Machine-learning estimates, not calculations

ML-r2SCAN+rVV10 gives cadmium (10-10) grown on copper antimony disulfide (001) (remark: this method failed a lab check: work of separation) a work of separation per unit area of 0.6 J/m^2.
ML-r2SCAN+rVV10 gives technetium (10-11) grown on Ti<sub>6</sub>O (0001) a work of separation per unit area of 5.76 J/m^2.
ML-r2SCAN+rVV10 predicts that indium monotelluride (110) grown on LaMg<sub>2</sub> (111) has a work of separation per unit area of 1.88 J/m^2.
ML-r2SCAN+rVV10 gives gallium (001) grown on aluminum antimonide (111)B (remark: this method failed a lab check: work of separation) a work of separation per unit area of 1.31 J/m^2.
ML-r2SCAN+rVV10 predicts that calcium (100) grown on CaMg<sub>2</sub>As<sub>2</sub> (10-11) (remark: this method failed a lab check: work of separation) has a work of separation per unit area of 0.82 J/m^2.
ML-r2SCAN+rVV10 predicts that C2/m Pt3Si(110) on Fm-3m Rh(100) has a work of separation per unit area of 4.22 J/m^2.
ML-r2SCAN+rVV10 gives R-3m TlSbTe2(0001) on Cmcm La3TaO7(110) a work of separation per unit area of 0.8 J/m^2.
ML-r2SCAN+rVV10 predicts that the M′-fergusonite-type yttrium tantalate (010)–lanthanum (111) interface (remark: this method failed a lab check: a work of adhesion's change between two substrates) has an interface separation energy of 1.22 J/m^2.